These calculated values have been blurred a little, so none is exact.

This section concerns largely disordered HfRu on amorphous ZrO2 with 7 O/nm² between them (remark: a learned potential made the glass), whose unrelaxed interfacial separation energy per unit area in approximate r²SCAN is about 4.0 J/m².
The E_bind for neutral pair from neutral constituents (positive if bound) obtained with approximate HSE06 for H_i-B_Si in sinoite (disilicon dinitride oxide) is about 5.1 eV.
With the approximate HSE06 functional, the E_bind for E_F at the CBM (positive if bound) for F on O's site next to Ge on In's site in bixbyite In2O3 (Ia-3) works out to -0.40 eV.
The predicted 3D migration energy barrier E_m for Cr hopping between interstitial positions in carbon (C) (Fd-3m, No. 227, diamond-cubic, neutral) (remark: At the highest saddle the closed shell isn't the lowest electronic state), using approximate HSE06, is about 2.62 eV.
Approximate r²SCAN migration energy along [0 1 0] for Sb migration by the interstitial mechanism in GeO2 (P42/mnm, rutile, charge +5): about 2.1 eV.
Applied to Pt migration by the interstitial mechanism in GaAs (F-43m, zinc-blende, charge 0), approximate HSE06 gives the 3D migration energy barrier E_m as about 1.2 eV.
For substitutional Se on the N site at the Al0.25Ga0.75N/GaN(0001) interface (2.85×10¹⁴ atoms/cm²), the interfacial segregation energy relative to bulk GaN expected from approximate HSE06 is -0.01 eV.
Our approximate r²SCAN+rVV10 estimate of the ideal work of separation (W_sep) for the cubic TlCl (110)/cubic ZnTe (110) interface is 0.4 J/m².
The approximate r²SCAN value of the grain boundary segregation free energy for Rh alloyed with O (T = 500 K) is about -1.0 eV.
Method: approximate HSE06; property: metastable (8+/7+) transition level below the conduction band; structure: Ta_Zr-N_O in monoclinic zirconium oxide (P21/c, No. 14) (remark: N_O–Ta_Zr(+8) may not be converged); value: about 5.0 eV.
